These calculated values have been blurred a little, so none is exact

When the W-on-In substitution and one H atom in an interstitial position side by side in InGaZnO4 [P2/m] (an ordered alloy) is calculated with approximate HSE06, the transition level below conduction band (+3/+2) is 0.85 eV.

We ran approximate HSE06 on Ba substituting for Hf immediately neighbouring In on the Hf sublattice in monoclinic HfO2 (remark: the host may rearrange around Ba_Hf–In_Hf(0); the host may rearrange around Ba_Hf(+1); a lower state of Ba_Hf(+1) may be missing) and found that its binding energy of the pair in charge state 0 is 1.19 eV.

When Li on Mg's site next to a vacancy of Mg in rock-salt MgO is calculated with approximate HSE06, the (-2/-3) level measured from the valence band maximum is 1.83 eV.

We ran approximate r2SCAN on migration of interstitial cobalt in LaAlO3 [R-3c] (rhombohedral, charge 0, unpaired electrons: 1) and found that its hopping barrier for long-range diffusion (in all three dimensions) is 1.28 eV.

We ran approximate HSE06 on C on O's site next to N on O's site in α-quartz SiO2 (remark: C_O–N_O(-3) may not be converged) and found that its pair binding energy (C_O(-2) + N_O(-1) → C_O–N_O(-3)) is -1.06 eV.

When the C-on-O substitution next to the C_Al substitutional defect in α-Al2O3 [R-3c] is calculated with approximate HSE06 (remark: C_Al–C_O(+5) may not be converged; the host may rearrange around C_Al–C_O(+4); the host may rearrange around C_Al–C_O(+5); a level of C_Al–C_O may be missing), the ε(+5/+4) measured down from the conduction band edge is 6.35 eV.

We ran approximate HSE06 on an Al_Zr substitution paired with C at an O site in monoclinic ZrO2 and found that its energy of the +3/+2 transition above the valence band top is 2.98 eV.

When the Zn_Cu-V_O pair in cuprite Cu2O is calculated with approximate HSE06, the location of ε(+1/0) above the valence band edge is 1.77 eV.